Machine-learning estimates, not calculations

ML-estimated DFT (r2SCAN) gives migration of the Se_O–Va_O pair in cubic indium(III) oxide (In2O3) [Ia-3] (bixbyite, charge state +2) a migration barrier of 2.27 eV. ML-predicted DFT (r2SCAN) predicts that migration of the Sr_C–Va_C pair in cubic carbon (C) [Fd-3m] (diamond-cubic, charge state -2) has a migration barrier of 8.83 eV. estimated DFT (r2SCAN) predicts that Pd migration by the interstitial mechanism in Al2O3 [R-3c] (corundum, charge +1) has a migration barrier of 1.94 eV. ML-estimated DFT (r2SCAN) gives boron interstitial migration in hexagonal tungsten diselenide (WSe2) [P63/mmc] (bulk 2H, charge state +1) a migration barrier of 1.19 eV. ML-estimated hybrid DFT (HSE06) predicts that iron interstitial migration in cubic copper(I) oxide (Cu2O) [Pn-3m] (cuprite, charge state +3) has a migration barrier of 0.63 eV. estimated hybrid DFT (HSE06) predicts that germanium interstitial migration in cubic cadmium telluride (CdTe) [F-43m] (zinc-blende, charge state +2) has a migration barrier of 0.77 eV. ML-predicted hybrid DFT (HSE06) gives niobium interstitial migration in hexagonal gallium nitride (GaN) [P63mc] (wurtzite, charge state +3) a migration barrier of 1.73 eV. estimated DFT (r2SCAN) gives manganese interstitial migration in cubic germanium (Ge) [Fd-3m] (diamond-cubic, charge state +1) a migration barrier of 0.38 eV. ML-DFT (r2SCAN) predicts that migration of the As_O–Va_O pair in rhombohedral lithium tantalate (LiTaO3) [R3c] (rhombohedral, charge state -1) has a migration barrier of 3.58 eV. ML-predicted hybrid DFT (HSE06) gives Ta migration by the vacancy mechanism in La2O3 [P-3m1] (hexagonal, on La's site, paired with a vacancy of La, charge -1) a migration barrier of 2.06 eV. ML-DFT (r2SCAN) gives migration of the Ta_Be–Va_Be pair in hexagonal beryllium oxide (BeO) [P63mc] (wurtzite, charge state +1) a migration barrier of 2.72 eV. surrogate DFT (r2SCAN) gives La migration by the vacancy mechanism in ZnTe [F-43m] (zinc-blende, on Zn's site, paired with a vacancy of Zn, charge -1) a migration barrier of 1.62 eV. ML-hybrid DFT (HSE06) predicts that Ag migration by the interstitial mechanism in Sc2O3 [Ia-3] (bixbyite, charge +2) has a migration barrier of 1.64 eV. surrogate DFT (r2SCAN) gives migration of the P_O–Va_O pair in tetragonal titanium dioxide (TiO2) [I41/amd] (anatase, charge state -1) a migration barrier of 2.85 eV. ML-estimated hybrid DFT (HSE06) gives S migration by the interstitial mechanism in AlN [P63mc] (wurtzite, charge +2) a migration barrier of 1.72 eV. estimated DFT (r2SCAN) predicts that Ti migration by the vacancy mechanism in SiC [P63mc] (4H, on Si's site, paired with a vacancy of Si, charge -4) has a migration barrier of 3.57 eV. ML-hybrid DFT (HSE06) predicts that iron interstitial migration in cubic ordered Si0.5Ge0.5 [F-43m] (ordered zinc-blende, charge state +2) has a migration barrier of 0.79 eV. surrogate DFT (r2SCAN) predicts that molybdenum interstitial migration in tetragonal germania (GeO2) [P42/mnm] (rutile, charge state 0) has a migration barrier of 1.67 eV. ML-estimated DFT (r2SCAN) gives selenium interstitial migration in cubic YAG (Y3Al5O12) [Ia-3d] (garnet, charge state +2) a migration barrier of 1.1 eV. surrogate DFT (r2SCAN) gives chromium interstitial migration in hexagonal tungsten disulfide (WS2) [P63/mmc] (bulk 2H, charge state +1) a migration barrier of 0.98 eV. ML-hybrid DFT (HSE06) predicts that vanadium interstitial migration in monoclinic zirconium dioxide (ZrO2) [P21/c] (monoclinic, charge state +5) has a migration barrier of 1.99 eV. surrogate DFT (r2SCAN) gives tin interstitial migration in rhombohedral LAO (LaAlO3) [R-3c] (rhombohedral, charge state +4) a migration barrier of 2.28 eV. ML-hybrid DFT (HSE06) gives migration of the Zr_Zn–Va_Zn pair in cubic zinc sulphide (ZnS) [F-43m] (zinc-blende, charge state -2) a migration barrier of 1.67 eV. ML-DFT (r2SCAN) gives C migration by the interstitial mechanism in ZrSiO4 [I41/amd] (zircon-type, charge -2) a migration barrier of 1.33 eV. ML-hybrid DFT (HSE06) predicts that migration of the Sc_Ca–Va_Ca pair in cubic calcium fluoride (CaF2) [Fm-3m] (fluorite-type, charge state -1) has a migration barrier of 2.43 eV. surrogate DFT (r2SCAN) predicts that migration of the Cl_As–Va_As pair in cubic aluminum arsenide (AlAs) [F-43m] (zinc-blende, charge state -1) has a migration barrier of 2.76 eV. ML-hybrid DFT (HSE06) predicts that molybdenum interstitial migration in cubic gallium antimonide (GaSb) [F-43m] (zinc-blende, charge state +2) has a migration barrier of 1.23 eV. estimated hybrid DFT (HSE06) gives bismuth interstitial migration in hexagonal molybdenum disulphide (MoS2) [P63/mmc] (bulk 2H, charge state +3) a migration barrier of 1.51 eV. ML-estimated DFT (r2SCAN) gives Sb migration by the interstitial mechanism in ZnSe [F-43m] (zinc-blende, charge +2) a migration barrier of 1.05 eV. ML-predicted DFT (r2SCAN) predicts that migration of the Pt_Si–Va_Si pair in orthorhombic titanium disilicide (TiSi2) [Fddd] (C54) has a migration barrier of 1.37 eV. ML-DFT (r2SCAN) predicts that S migration by the vacancy mechanism in Ru [P63/mmc] (hcp, on Ru's site, paired with a vacancy of Ru) has a migration barrier of 1.72 eV. estimated DFT (r2SCAN) gives Pd migration by the interstitial mechanism in SnO [P4/nmm] (tetragonal, charge +3) a migration barrier of 0.91 eV.